# Values estimated by a neural network for real and hypothetical materials (not first-principles results)

At the ML model of a dielectric-dependent hybrid + spin-orbit coupling level, the PbGeO₃/YIn₀.₇₅Lu₀.₂₅O₃ heterojunction, strained to LaScO₃ (001) (remark: this method failed a lab check) shows a ΔE_v (PbGeO₃ relative to YIn₀.₇₅Lu₀.₂₅O₃) of 0.63 eV.
At the ML-DFT-r2SCAN level, Ba5Ga2O8 (I4/mmm) shows an optical dielectric constant of 3.89.
According to ML-r²SCAN with HSE06 band edges, Ti5Si3 on ZnO(000-1) (remark: this method failed a lab check) has an n-type Schottky barrier height of 0.14 eV.
At the ML model of the study of adsorption in HSE06+D4 (starting from r²SCAN's structures) level, the In₃NaF₁₀(111) surface (Fm3̄m) shows a ΔE_ads(CO) at the HSE06-D4 level of -0.41 eV.
According to ML-r²SCAN+rVV10, K₂O(110)/CeO₂(110) (remark: this method failed a lab check) has an interfacial work of separation of 1.53 J m-2.
According to ML-r²SCAN with hybrid band edges, an a-LuNbO₄ gate dielectric on ML WS₂ (remark: a learned potential made the glass; this method failed a lab check) has an electron injection barrier of 1.02 eV.
At the ML-r²SCAN+rVV10 on a learned potential's paths level, S migration by the interstitial mechanism in Tl4SeS2 (Cmcm) (path: the easiest) shows an activation barrier for hopping of 0.59 eV.
According to ML-DFT-r2SCAN, the Ti₂VN₃(011̄2) surface (P3̄m1) has a surface energy of 1.42 J m-2.
At the ML-DFT-r2SCAN level, SrLaAgSe₃ (Pnma) shows a hole mass of 1.11 m_0.
According to ML-r²SCAN and r²SCAN+rVV10, GeSe3 (Cc) has an ε(0) of 8.6.
According to ML-r²SCAN with hybrid band edges, an a-SiZrO₄ gate dielectric on AlGaAs₂ (remark: a learned potential made the glass; this method failed a lab check) has an electron injection barrier of 1.55 eV.
At the ML-DFT-r2SCAN level, K2Zr3Si3 (P-1) shows a predicted E_gap of 0.00 eV.
According to an ML model of a dielectric-dependent hybrid + spin-orbit coupling, CaSn0.75Ti0.25O3/LaYO3 on BiAl0.5Y0.5O3(001) (remark: this method failed a lab check) has a ΔE_v (CaSn₀.₇₅Ti₀.₂₅O₃ relative to LaYO₃) of -0.64 eV.
At the ML-HSE06 + spin-orbit coupling level, GaAs0.1875Sb0.8125/AlAs0.3125Sb0.6875 on GaSb(001) (remark: this method failed a lab check) shows a ΔE_v (GaAs₀.₁₈₇₅Sb₀.₈₁₂₅ relative to AlAs₀.₃₁₂₅Sb₀.₆₈₇₅) of 0.51 eV.
According to ML-DFT-r2SCAN, SrCu₄O₃ (C2) has a predicted E_gap of 1.04 eV.
At the ML-DFT-r2SCAN level, Er₂UO₆ (P321) (temperature: 300) shows a directionally averaged lattice thermal conductivity κ_l at 300 K for a monoisotopic composition (Peierls–Boltzmann equation, r2SCAN) of 3.18 W m⁻¹ K⁻¹.
According to ML-DFT-r2SCAN, a ScGa₂ contact on Ga₂AsP(001) has an areal energy density of the interface of 0.37 J m-2.
At the ML-r²SCAN+rVV10 level, Rb₂AgAsS₄ (P2₁/c) shows an effective mass of electrons of 0.86 m_0.
At the ML-DFT-r2SCAN level, Hf₂Ti₆Mn₃Si₆Ni₃Ge₃ (R3̄m) shows a mean linear CTE at 300 K of 8.5 ×10⁻⁶ K⁻¹.
According to ML-DFT-r2SCAN, Lu3ScO6 (P21/c) has an optical dielectric constant of 4.22.
At the ML-DFT-r2SCAN level, AgAlSeS (Cc) shows an optical dielectric constant of 5.66.
At the ML-HSE06 + spin-orbit coupling level, the In₀.₁₈₇₅Ga₀.₈₁₂₅As/Al₀.₈₇₅Ga₀.₁₂₅As₀.₅Sb₀.₅ heterojunction, strained to GaSb (001) (remark: this method failed a lab check) shows a ΔE_c (Al₀.₈₇₅Ga₀.₁₂₅As₀.₅Sb₀.₅ relative to In₀.₁₈₇₅Ga₀.₈₁₂₅As) of 0.96 eV.
At the ML-DFT-HSE06 level, La_Rb in RbOH·H₂O (Cmc2₁) (remark: further charges may be stable) shows a trap level E_t − E_v (0/+) of 5.72 eV.
At the ML-r²SCAN+rVV10 level, Se₁₂H₁₁FeNO₅S (P1̄) shows a predicted E_gap of 0.59 eV.
At the ML-r²SCAN+rVV10 level, Nb5AlSb2 (I4/mcm) shows a bulk elastic modulus of 176 GPa.
According to ML-r²SCAN+rVV10, amorphous Ti86P14 oxide (remark: a learned potential made the glass) has a Young's modulus (Y) of 103 GPa.
According to ML-HSE06 + spin-orbit coupling, the In₀.₆₂₅Ga₀.₃₇₅As₀.₁₂₅P₀.₈₇₅/In₀.₆₂₅Ga₀.₃₇₅P heterojunction, strained to Si₀.₈₇₅Ge₀.₁₂₅ (001) (remark: this method failed a lab check) has a ΔE_v (In₀.₆₂₅Ga₀.₃₇₅As₀.₁₂₅P₀.₈₇₅ relative to In₀.₆₂₅Ga₀.₃₇₅P) of 0.11 eV.
According to ML-r²SCAN+rVV10, the Ta(111)–ML SnO interface has an unrelaxed work of adhesion of 2.27 J m-2.
At the ML-DFT-r2SCAN level, KMg₂InSe₄ (Cm) shows a directionally averaged lattice thermal conductivity κ_l at 300 K for a monoisotopic composition (Peierls–Boltzmann equation, r2SCAN) of 1.36 W m⁻¹ K⁻¹.
At the ML-DFT-HSE06 level, AlS (R3̄m) shows a heat of formation of -0.97 eV per atom.
At the ML-DFT-r2SCAN level, Li₃OsH₇ (Cm) shows an ε(0) of 10.4.
At the ML-DFT-HSE06 level, As_Se in Sr₃Bi₂Se₆ (C2/m) (remark: further charges may be stable) shows a trap level E_t − E_v (0/+) of 0.36 eV.